Rough figures, taken from calculations and perturbed at random.

The approximate r2SCAN meta-GGA result for the upper bound on the migration barrier (within the (0 1 0) plane) of the Sr–vacancy pair moving on the Hf sublattice in HfO2 (Pca21, #29, polar orthorhombic, q=-6) is 2.73 eV.
The upper bound on the migration barrier (in all three dimensions) for diffusion of interstitial Sn in AlN (P63mc, #186, wurtzite, q=+4) (remark: r2SCAN's barrier changed by -0.40 eV from the smaller supercell to the larger, so it may not be converged in the cell's size; In r2SCAN a form with the displaced host atom further from the guest, or the host further rearranged, lies up to 0.5 eV below the lowest compact form), according to approximate r2SCAN meta-GGA, is 3.21 eV.
What does approximate r2SCAN meta-GGA give for the upper bound on the migration barrier (in all three dimensions) of the Ca–vacancy pair moving on the Zn sublattice in ZnO (P63mc, #186, wurtzite, q=-2)? 1.15 eV.
Within the approximate r2SCAN meta-GGA approximation, the upper bound on the migration barrier (in all three dimensions) for W migration by the vacancy mechanism in NiSi (Pnma, orthorhombic, on Ni's site, paired with a vacancy of Ni) takes the value about 2.47 eV.
The upper bound on the migration barrier (in all three dimensions) obtained with approximate r2SCAN meta-GGA for the N–vacancy pair moving on the O sublattice in ZnO (P63mc, #186, wurtzite, q=+1) is about 1.52 eV.
In the case of diffusion of interstitial Ca in GeO2 (P3121, #152, α-quartz, q=+2), the upper bound on the migration barrier (in all three dimensions) from approximate r2SCAN meta-GGA is 1.82 eV.
